# Surrogate-model predictions for real and hypothetical materials (not first-principles results)

1L-GeSe/Ni(111) interface / ML-r2SCAN+rVV10 / ideal work of separation (unrelaxed): 2.09 J m-2
monolayer WSe2 on 1T-TaS2 / ML-r2SCAN+rVV10 / ideal work of separation (unrelaxed): 0.33 J m-2
1L-Bi2Te3/CoSi2(111) interface / ML-r2SCAN+rVV10 / ideal work of separation (unrelaxed): 0.63 J m-2
1L-ZrS2/Mo(100) interface / ML-r2SCAN+rVV10 / ideal work of separation (unrelaxed): 3.11 J m-2
monolayer ZrNCl on NiSi2(110) / ML-r2SCAN+rVV10 / ideal work of separation (unrelaxed): 0.28 J m-2
1L-HfSe2/Tl(10-10) interface / ML-r2SCAN+rVV10 / ideal work of separation (unrelaxed): 0.48 J m-2
1L-BiOBr/Sn(100) interface / ML-r2SCAN+rVV10 / ideal work of separation (unrelaxed): 0.28 J m-2
1L-MoSi2N4/As(01-12) interface / ML-r2SCAN+rVV10 / ideal work of separation (unrelaxed): 0.32 J m-2